Estimates, from a fitted model

For each compound: ML-estimated melting point [K]; ML-estimated mean atomic volume [Å³]
Cs1 I2 = 680 49.3
Br16 Mn3 P2 = 480 31.6
Ba2 Nd6 O10 Se1 = 2200 17.73
Ag2Pt = 1500 16.16
Li7Pb1.92Te0.08 = 1000 18.73
Ag1 Ir1 = 1700 15.35
Fe3 Mn1 S4 = 1500 17.92
FePtSn = 1300 18.13
NH4HBr2 = 440 13.89
hafnium tetrabromide = 680 32.7
Cl7 Li3 Mg2 = 780 20.0
CeSc3 = 1400 27.1
Hf5Bi3 = 1900 23.2
AlNaSe4Si = 990 26.0
Cs3DyCl6 (Fm-3m) = 1100 38.4
Cu1 Mg1 = 1000 15.51
Br2 K1 Li1 = 830 28.9
Gd1 H6 Rb3 = 870 20.5
BaGa6Ni2S14Ge = 1400 21.5
Ga3 Pt9 Sn4 = 1300 17.30
Yb2SiO5 = 2300 12.57
SmScSe3 = 1700 24.2
As1 I3 O1 = 440 33.9
Nb2TeS6 = 1200 21.5